Estimated by a model fitted to DFT

According to estimated HSE06, a single Zr atom replacing B as a nearest neighbour of Sc substituting for B in bulk hexagonal BN has a complex binding energy with E_F at mid-gap of 0.54 eV.
According to ML-estimated HSE06, the K_Al-K_i complex in α-Al2O3 has a binding energy (positive if they attract) (K_Al(-2) + K_i(+1) → K_Al–K_i(-1)) of 1.3 eV.
According to ML-predicted HSE06, Lu substituting for Si with one P atom in place of a host N atom as its nearest neighbour in β-Si3N4 [P63/m] has a binding energy (positive if they attract) (Lu_Si(+1) + P_N(+2) → Lu_Si–P_N(+3)) of 3.23 eV.
According to ML-predicted HSE06, N substituting for O next to N in place of one O atom in A-type La2O3 has a binding energy for N_O(+2) + N_O(+2) → N_O–N_O(+4) of 2.68 eV.
According to surrogate HSE06, interstitial Mn next to Te substituting for Si in silicon has a pair binding energy for a Fermi level at the valence band's top of -0.88 eV.
According to surrogate HSE06, the Mg_Ti-W_Ti pair in anatase TiO2 [I41/amd] has a binding energy for Mg_Ti(+1) + W_Ti(+2) → Mg_Ti–W_Ti(+3) of 0.01 eV.
At the ML-HSE06 level, interstitial hydrogen beside substitutional manganese on the aluminum sublattice in wurtzite AlN [P63mc] shows a binding energy (positive if they attract) (Mn_Al(-1) + H_i(+1) → Mn_Al–H_i(0)) of 1.31 eV.
At the estimated HSE06 level, a complex of aluminum on the zirconium site and phosphorus on the oxygen site in monoclinic ZrO2 [P21/c] shows a binding energy (positive if they attract) (Al_Zr(-1) + P_O(-1) → Al_Zr–P_O(-2)) of 0.56 eV.
At the estimated HSE06 level, the nearest-neighbour pair of the Na interstitial and the F-on-O substitution in monoclinic HfO2 [P21/c] shows a binding energy for F_O(0) + Na_i(-1) → F_O–Na_i(-1) of 0.62 eV.
At the estimated HSE06 level, an interstitial F atom with the Te_Ge substitutional defect as its nearest neighbour in diamond-cubic Ge [Fd-3m] shows a binding energy (positive if they attract) (Te_Ge(+2) + F_i(-1) → Te_Ge–F_i(+1)) of 0.79 eV.
At the surrogate HSE06 level, the K interstitial adjacent to a vacancy left by a missing N atom in wurtzite GaN shows a binding energy with the Fermi level at mid-gap of -0.05 eV.
At the ML-predicted HSE06 level, N on O's site next to interstitial Fe in c-In2O3 shows a pair binding energy (N_O(-1) + Fe_i(+1) → N_O–Fe_i(0)) of 0.8 eV.
According to ML-HSE06, the nearest-neighbour pair of Cd on the C sublattice and a single C vacancy in diamond has a binding energy of the pair in charge state +1 of 8.96 eV.
At the ML-predicted HSE06 level, interstitial H next to interstitial K in zinc-blende GaAs shows a binding energy (positive if they attract) (Fermi level at the valence band's top) of -0.13 eV.
According to ML-predicted HSE06, a Fe_C substitution paired with an O interstitial in 4H-SiC [P63mc] has a binding energy of the -1 complex of 1.13 eV.
According to ML-predicted HSE06, the Li_i defect and one Se atom in place of a host S atom on neighbouring sites in bulk 2H-MoS2 has a binding energy of the complex formed via Se_S(0) + Li_i(+1) → Se_S–Li_i(+1) of -0.08 eV.